These notes report only estimates from a machine-learned model of what the named methods would give, not calculations or measurements. Some random noise has been added.

For the bulk-to-interface segregation energy for arsenic substituting for Si at the plane of contact between tantalum carbide (rock salt) and silicon (001) (remark: an idealized interface), the ML-estimated r2SCAN value is about -0.70 eV.
In this work, the interfacial segregation energy (energy at the preferred interface site, taking the semiconductor interior as zero) for one iron atom in an interstitial position at the plane of contact between Hf3Si2 and silicon (001) (remark: an idealized interface) at the ML-estimated r2SCAN level is about -2.01 eV.
The predicted segregation energy for interstitial molybdenum at the interface of chromium on SiGe (001) (remark: an idealized interface), using ML-estimated r2SCAN, is about -1.6 eV.
The ML-estimated r2SCAN segregation energy (negative when the best interface site is more stable than a site inside the semiconductor) for indium on a host lattice site at the interface between copper dialuminide and silicon (001) (remark: an idealized interface) is -1.8 eV.
Within ML-estimated r2SCAN, the segregation energy (final minus initial energy as the dopant leaves the semiconductor interior for the best interface site) for interstitial molybdenum at the boundary between SiGe (001) and a film of Pt3Si (remark: an idealized interface) comes to -2.0 eV.
Using ML-estimated r2SCAN, we find that the segregation energy per dopant atom for the tungsten digermanide/silicon (110) interface with an extra boron atom between lattice sites (remark: an idealized interface) is -3.1 eV.
Applied to one tellurium atom in place of a host Ge atom placed at the trimolybdenum silicide (A15)-on-germanium (001) interface (remark: an idealized interface), ML-estimated r2SCAN gives the interface segregation energy (referenced to the dopant inside the semiconductor, negative if the best interface site attracts it) as -2.11 eV.
The ML-estimated r2SCAN value of the interfacial segregation energy for substitutional nitrogen on the Si site at the buried interface of magnesium-covered silicon (110) (remark: an idealized interface) is -2.9 eV.
In the ML-estimated r2SCAN description of interstitial hafnium at the buried interface of Y3Si5-covered germanium (001) (remark: an idealized interface), the dopant segregation energy is -1.9 eV.
The ML-estimated r2SCAN functional places the segregation energy per atom (most stable interface position minus a position inside the semiconductor) for an interface between iridium monosilicide and silicon (110) containing tin substituting for Si (remark: an idealized interface) at about -0.60 eV.
